Properties predicted by machine learning.

[ML-r²SCAN+rVV10] hexagonal Zr(10-11) on monoclinic InGa3N4(010) [wurtzite (11-20)] (remark: this method failed a lab check): separation work = 3.85 J m⁻²
[ML-DFT (r2SCAN)] a-Hf56Si44 (remark: a learned potential made the glass): density = 10.49 g/cm3